Machine-learning estimates, not calculations

Task: estimate the ML-predicted HSE06 result for the first-neighbour pair formed by Pd on the Si sublattice and an interstitial C atom in c-Si.
Answer: binding energy for Pd_Si(0) + C_i(0) → Pd_Si–C_i(0) 1.6 eV

Q: What does estimated r2SCAN give for Ti migration by the interstitial mechanism in SiC in P63mc (4H, charge +1)?
A: The migration barrier is 2.89 eV.

Task: estimate the estimated HSE06 result for a Te_As substitution paired with an extra, interstitial Mn atom in zinc-blende GaAs (remark: shallow levels aren't counted).
Answer: transition level below conduction band (+1/0) 0.01 eV

Task: estimate the surrogate HSE06 result for the nearest-neighbour pair of a single O interstitial and a single Fe atom replacing Hf in Hf0.5Zr0.5O2 in hafnia's polar orthorhombic form, with Hf and Zr in alternate (001) planes.
Answer: binding energy (positive if they attract) (Fe_Hf(-1) + O_i(0) → Fe_Hf–O_i(-1)) 0.32 eV